Estimates, from a fitted model

ML-estimated band gap energy [eV]:
AgCs5Se27Zr6: 1.4
CoIO2Sb: 2.4
TiMo3SI7: 0.8
monoclinic BiS7Sn2Tl [No. 14]: 1.4
CsTlS4Ge: 2.6
AlGeS: 1.7
Al2Se3TeZn: 3.0
ordered Ba0.5Sr0.5Ga2O4: 4.7
K2AgSb0.85As0.15S4: 2.2
Ga1.94Cu0.06S2.85: 2.7
CoGe3K2Se8: 1.8
hexagonal Al2Ag2Bi2S2.99Se0.01Cl8 [No. 190]: 2.2
Ag5Te2Cl0.5Br0.5: 1.0
CsSi4SO3F9: 6.8
Se5Si: 1.8
B3RbSe7Ti: 1.4
Cu0.256Ag0.064Bi2Se3: 0.67
Ca4BaTe5: 3.3
Cu2GeSe0.8S2.2: 1.5
Cd0.2Pb0.8I2: 2.5
antimony phosphide: 0.8
ZnP0.8Sb0.2: 1.0
CO2Pr2S2: 3.0
Cs2GeO6Te: 4.2